According to ML-r2SCAN, orthorhombic La2CdSe (Cmcm) has a resistivity–mean free path product along the worst axis of 51 ×10⁻¹⁶ Ω m².

According to ML-r2SCAN, orthorhombic Ga8Si (P222_1) has a resistivity–mean free path product along the worst axis of 10.6 ×10⁻¹⁶ Ω m².

At the ML-r2SCAN level, monoclinic Hg2Ag2Ga (C2/m) shows a resistivity–mean free path product along the worst axis of 13.9 ×10⁻¹⁶ Ω m².

At the ML-r2SCAN level, tetragonal Ca2Ni4ZnSb3 (P-4m2) shows a resistivity–mean free path product along the worst axis of 20.8 ×10⁻¹⁶ Ω m².

At the ML-r2SCAN level, BaCoZnSi (R3m) shows a resistivity–mean free path product along the worst axis of 95 ×10⁻¹⁶ Ω m².

According to ML-r2SCAN, Ca4Zn3Al (R-3m) has a resistivity–mean free path product along the worst axis of 13.1 ×10⁻¹⁶ Ω m².

At the ML-r2SCAN level, Pt3Al2Ga (Cmmm) shows a resistivity–mean free path product along the worst axis of 15.3 ×10⁻¹⁶ Ω m².

According to ML-r2SCAN, orthorhombic OsInSn2 (Cmcm) has a resistivity–mean free path product along the worst axis of 37.4 ×10⁻¹⁶ Ω m².

According to ML-r2SCAN, monoclinic Li2Pd8Te (C2/m) has a resistivity–mean free path product along the worst axis of 22.2 ×10⁻¹⁶ Ω m².

According to ML-r2SCAN, tetragonal SrBiIr2Si2 (P4mm) has a resistivity–mean free path product along the worst axis of 37.7 ×10⁻¹⁶ Ω m².

At the ML-r2SCAN level, tetragonal Ca2BeNi3As4 (P-4m2) shows a resistivity–mean free path product along the worst axis of 39.3 ×10⁻¹⁶ Ω m².

According to ML-r2SCAN, rhombohedral Cu2Co4MoGe (R-3m) has a resistivity–mean free path product along the worst axis of 33.0 ×10⁻¹⁶ Ω m².

According to ML-r2SCAN, tetragonal WPt6Au (P4/mmm) has a resistivity–mean free path product along the worst axis of 26.1 ×10⁻¹⁶ Ω m².

At the ML-r2SCAN level, tetragonal HfVAl2 (P4/mmm) shows a resistivity–mean free path product along the worst axis of 22.2 ×10⁻¹⁶ Ω m².

According to ML-r2SCAN, orthorhombic Mg2Rh5Si3 (Cmc2_1) has a resistivity–mean free path product along the worst axis of 41.5 ×10⁻¹⁶ Ω m².

According to ML-r2SCAN, tetragonal Sr3In23Ga2Pt3 (P4/mmm) has a resistivity–mean free path product along the worst axis of 43.5 ×10⁻¹⁶ Ω m².

According to ML-r2SCAN, rhombohedral Ti3Cr4Zn (R-3m) has a resistivity–mean free path product along the worst axis of 22.4 ×10⁻¹⁶ Ω m².

At the ML-r²SCAN+rVV10 level, orthorhombic NbPdS5 (Cmcm) shows a resistivity–mean free path product along the worst axis of 342 ×10⁻¹⁶ Ω m².

At the ML-r2SCAN level, monoclinic Hf6MnLa (Cm) shows a resistivity–mean free path product along the worst axis of 40.3 ×10⁻¹⁶ Ω m².

According to ML-r2SCAN, orthorhombic AgSi (Pnma) has a resistivity–mean free path product along the worst axis of 40.1 ×10⁻¹⁶ Ω m².

According to ML-r2SCAN, tetragonal TiRh2Sn (P4/mmm) has a resistivity–mean free path product along the worst axis of 24.1 ×10⁻¹⁶ Ω m².

At the ML-r2SCAN level, orthorhombic Ag4In2Fe5 (Immm) shows a resistivity–mean free path product along the worst axis of 19.9 ×10⁻¹⁶ Ω m².

According to ML-r2SCAN, tetragonal Ca2ZnIn (P4/mmm) has a resistivity–mean free path product along the worst axis of 17.3 ×10⁻¹⁶ Ω m².

At the ML-r2SCAN level, orthorhombic CaLaNi2Zn4 (Amm2) shows a resistivity–mean free path product along the worst axis of 26.1 ×10⁻¹⁶ Ω m².

At the ML-r2SCAN level, rhombohedral CuNi2V3S8 (R3m) shows a resistivity–mean free path product along the worst axis of 61 ×10⁻¹⁶ Ω m².

According to ML-r2SCAN, Ba5AlZn2 (P31m) has a resistivity–mean free path product along the worst axis of 77 ×10⁻¹⁶ Ω m².

According to ML-r2SCAN, monoclinic La6P3TeS2 (Pm) has a resistivity–mean free path product along the worst axis of 30.2 ×10⁻¹⁶ Ω m².

According to ML-r2SCAN, tetragonal BaCuSn (P4_2/mmc) has a resistivity–mean free path product along the worst axis of 87 ×10⁻¹⁶ Ω m².

At the ML-r2SCAN level, orthorhombic Sc5RhPd2 (Pbam) shows a resistivity–mean free path product along the worst axis of 31.2 ×10⁻¹⁶ Ω m².

According to ML-r2SCAN, orthorhombic Ti4Mn3Fe3Au10 (Imm2) has a resistivity–mean free path product along the worst axis of 40.2 ×10⁻¹⁶ Ω m².

At the ML-r2SCAN level, Pt2Bi5 (C2/c) shows a resistivity–mean free path product along the worst axis of 26.0 ×10⁻¹⁶ Ω m².

At the ML-r2SCAN level, orthorhombic Ca2Au9In16 (Immm) shows a resistivity–mean free path product along the worst axis of 25.3 ×10⁻¹⁶ Ω m².